Surrogate-model predictions

Task: estimate the ML-predicted r2SCAN+rVV10 result for an ErSb(100) [Fm$\bar{3}$m]/NiMnSb(110) [F$\bar{4}$3m] junction.
Answer: work of separation W$_{sep}$ 1.51 J m⁻²

Q: What does ML-predicted r2SCAN+rVV10 give for an YMg(111) [Pm$\bar{3}$m]/MoS$_2$(0001) [R3m] junction (remark: this method failed a lab check: work of separation)?
A: The work of separation W$_{sep}$ is 1.47 J m⁻².

Task: estimate the ML-predicted r2SCAN+rVV10 result for a TaB(010) [Cmcm]/BAs(100) [F$\bar{4}$3m] junction (remark: this method failed a lab check: work of separation).
Answer: work of separation W$_{sep}$ 4.37 J m⁻²

Task: estimate the ML-predicted r2SCAN+rVV10 result for a Ti$_3$SiC$_2$(0001) [P6$_3$/mmc]/Pd(100) [Fm$\bar{3}$m] junction.
Answer: work of separation W$_{sep}$ 5.39 J m⁻²

Task: estimate the ML-predicted r2SCAN+rVV10 result for a Ti$_2$C(111) [Fd$\bar{3}$m]/MgGeAs$_2$(100) [I$\bar{4}$2d] junction (remark: this method failed a lab check: work of separation).
Answer: work of separation W$_{sep}$ 3.78 J m⁻²

Q: What does ML-predicted r2SCAN+rVV10 give for a Ni$_2$Si(101) [Pnma]/YSi(111) [Cmcm] junction?
A: The work of separation W$_{sep}$ is 2.88 J m⁻².

Task: estimate the ML-predicted r2SCAN+rVV10 result for a BaSrTi$_2$O$_6$(110) [I4mm] [perovskite (100)]/Mg$_3$Sb$_2$(0001) [P$\bar{3}$m1] junction.
Answer: work of separation W$_{sep}$ 1.46 J m⁻²

Task: estimate the ML-predicted r2SCAN+rVV10 result for P6/mmm TaB2(10-12) on I213 Hg3S2Cl2(100) (remark: this method failed a lab check: work of separation).
Answer: work of separation W$_{sep}$ 2.26 J m⁻²

Q: What does ML-predicted r2SCAN+rVV10 give for a CaHCl(001) [P4/nmm]/Ca$_4$Al$_6$O$_{13}$(100) [I$\bar{4}$3m] junction?
A: The work of separation W$_{sep}$ is 0.52 J m⁻².

Q: What does ML-predicted r2SCAN+rVV10 give for a LaB$_6$(111) [Pm$\bar{3}$m]/Sr$_3$V$_2$O$_8$(0001) [R$\bar{3}$m] junction (remark: this method failed a lab check: work of separation)?
A: The work of separation W$_{sep}$ is 0.9 J m⁻².

Task: estimate the ML-predicted r2SCAN+rVV10 result for a TiGe$_2$(111) [Fddd]/Th(110) [Fm$\bar{3}$m] junction.
Answer: work of separation W$_{sep}$ 2.97 J m⁻²

Task: estimate the ML-predicted r2SCAN+rVV10 result for an YSi$_2$(001) [I4$_1$/amd]/GeSe(001) [Pnma] junction (remark: this method failed a lab check: work of separation).
Answer: work of separation W$_{sep}$ 0.7 J m⁻²

Task: estimate the ML-predicted r2SCAN+rVV10 result for a TmIn$_3$(100) [Pm$\bar{3}$m]/PtAl(100) [P2$_1$3] junction.
Answer: work of separation W$_{sep}$ 2.37 J m⁻²

Task: estimate the ML-predicted r2SCAN+rVV10 result for a LuMg(100) [Pm$\bar{3}$m]/Hf(10$\bar{1}$1) [P6$_3$/mmc] junction.
Answer: work of separation W$_{sep}$ 2.74 J m⁻²

Q: What does ML-predicted r2SCAN+rVV10 give for P63/mmc WS2(0001) on Pn-3m SiC2N4(111)?
A: The work of separation W$_{sep}$ is 0.28 J m⁻².

Task: estimate the ML-predicted r2SCAN+rVV10 result for a VB(010) [Cmcm]/Ca$_2$Si(100) [Pnma] junction (remark: this method failed a lab check: work of separation).
Answer: work of separation W$_{sep}$ 2.36 J m⁻²

Q: What does ML-predicted r2SCAN+rVV10 give for Zn(0001) on HfGeO4(001) (scheelite structure) (remark: this method failed a lab check: a work of adhesion's change between two substrates)?
A: The work of separation W$_{sep}$ is 0.38 J m⁻².

Q: What does ML-predicted r2SCAN+rVV10 give for an Al(110) [Fm$\bar{3}$m]/Ir$_2$P(100) [Fm$\bar{3}$m] junction?
A: The work of separation W$_{sep}$ is 5.68 J m⁻².

Task: estimate the ML-predicted r2SCAN+rVV10 result for a Cs$_2$HgO$_2$(101) [I4/mmm]/GeSb$_2$Te$_4$(0001) [R$\bar{3}$m] junction.
Answer: work of separation W$_{sep}$ 0.2 J m⁻²

Task: estimate the ML-predicted r2SCAN+rVV10 result for an Al(110) [Fm$\bar{3}$m]/V(110) [Im$\bar{3}$m] junction.
Answer: work of separation W$_{sep}$ 3.66 J m⁻²

Q: What does ML-predicted r2SCAN+rVV10 give for a Cu$_3$TaSe$_4$(110) [P$\bar{4}$3m]/KNdTe$_2$(10$\bar{1}$4) [R$\bar{3}$m] junction?
A: The work of separation W$_{sep}$ is 0.61 J m⁻².

Task: estimate the ML-predicted r2SCAN+rVV10 result for Fd-3m PrMg2(100) on I4/mmm MoSi2(001).
Answer: work of separation W$_{sep}$ 3.15 J m⁻²

Task: estimate the ML-predicted r2SCAN+rVV10 result for a Cu(100) [Fm$\bar{3}$m]/Cu$_3$Sn(001) [Pmmn] junction.
Answer: work of separation W$_{sep}$ 2.47 J m⁻²

Q: What does ML-predicted r2SCAN+rVV10 give for P21/m TaS3(10-2) on Fm-3m CdO(100) (remark: this method failed a lab check: work of separation)?
A: The work of separation W$_{sep}$ is 0.38 J m⁻².

Task: estimate the ML-predicted r2SCAN+rVV10 result for Fm-3m Th(100) on Pm-3m FeNi3(111).
Answer: work of separation W$_{sep}$ 3.69 J m⁻²

Task: estimate the ML-predicted r2SCAN+rVV10 result for Pm-3m CsCl(110) on Fd-3m Co3O4(110).
Answer: work of separation W$_{sep}$ 0.82 J m⁻²

Q: What does ML-predicted r2SCAN+rVV10 give for an Os(0001) [P6$_3$/mmc]/Sr$_2$ZnN$_2$(110) [I4/mmm] junction (remark: this method failed a lab check: work of separation)?
A: The work of separation W$_{sep}$ is 1.95 J m⁻².

Task: estimate the ML-predicted r2SCAN+rVV10 result for a NdHg(100) [Pm$\bar{3}$m]/ThN(110) [Fm$\bar{3}$m] junction.
Answer: work of separation W$_{sep}$ 2.47 J m⁻²

Q: What does ML-predicted r2SCAN+rVV10 give for a Ru(0001) [P6$_3$/mmc]/Sc$_3$InN(111) [Pm$\bar{3}$m] junction?
A: The work of separation W$_{sep}$ is 4.37 J m⁻².

Task: estimate the ML-predicted r2SCAN+rVV10 result for Fm-3m DyH2(111) on I41/amd NbBO4(100) (remark: this method failed a lab check: work of separation).
Answer: work of separation W$_{sep}$ 2.42 J m⁻²

Q: What does ML-predicted r2SCAN+rVV10 give for an YB$_{12}$(110) [Fm$\bar{3}$m]/Sr$_2$B$_2$O$_5$(001) [P2$_1$/c] junction (remark: this method failed a lab check: work of separation)?
A: The work of separation W$_{sep}$ is 1.38 J m⁻².

Task: estimate the ML-predicted r2SCAN+rVV10 result for an Al(100) [Fm$\bar{3}$m]/YZn(100) [Pm$\bar{3}$m] junction.
Answer: work of separation W$_{sep}$ 2.49 J m⁻²